NbRhCu (No. 107), neutral V(Nb) defect by ML-r²SCAN => net magnetic moment of the vacancy supercell relative to the pristine supercell 0.005 μB